compound	space group	functional	static permittivity
CrBr2	Pnnm, orthorhombic	ML-r2SCAN+U and HSE06	6.3
SrAmO4	Pbcm, orthorhombic	ML-r2SCAN+U and HSE06	16
FrYHgSe3	Cmm2, orthorhombic	ML-r2SCAN and r2SCAN+rVV10	13
SrCa2Nd3Ga3O12	C2/c	ML-r2SCANh	21
BaAl2O3(TeO3)	Pm, monoclinic	ML-r2SCAN+U and HSE06	11
LaInTeO6	P312, trigonal	ML-r2SCAN	14
Ca11Ga8Au2O26	I4/mmm, tetragonal	ML-r2SCAN	20
CrSb2O6	P-31m, trigonal	ML-r2SCAN+U and HSE06	11
Hf3N4	I-43d	ML-r2SCAN and r2SCAN+rVV10	36
Na4SrSb2	R-3m, rhombohedral	ML-r2SCAN and r2SCAN+rVV10	14
Ag2S2O5	P2_1/m, monoclinic	ML-r2SCAN	9
Y3Ga5SiO14	Cm	ML-r2SCAN	16
Y2SSe2	Pnma	ML-r2SCAN and PBEsol	19
CsK2AuO2	Pnma, orthorhombic	ML-r2SCAN	9
La2TiCuO6	P-42m, tetragonal	ML-r2SCAN+U and HSE06	33
CsK2TcO4	I-42m	ML-r2SCAN	9